Output of a DFT surrogate (not simulated directly):

ML-r²SCAN+rVV10 predicts that Y4AuAsSe2 in P2/m has a width of hyperbolic range of 0.000 eV.